Calculated results with some random noise added

monoclinic HfO2 (P21/c), Sc on Hf's site next to interstitial F; approximate DFT-HSE06 (remark: the host may rearrange around Sc_Hf–F_i(-1); Sc_Hf–F_i can rearrange into a lower defect; the host may rearrange around F_i(0); F_i can rearrange into a lower defect); E_bind for Sc_Hf (q = -1) + F_i (q = 0) -> (Sc_Hf–F_i) (q = -1) (energy released on pairing) 0.48 eV
quartz (SiO2) (P3_221), S–N defect pair (S_O–N_O); approximate DFT-HSE06; (1+/0) CTL above the VBM 3.21 eV